Predictions of a model fitted to DFT for real and hypothetical materials

ML-r2SCANh run on hexagonal ZnHf4N3 in P63/mmc, no. 194 finished: energy of formation = -1.5 eV/atom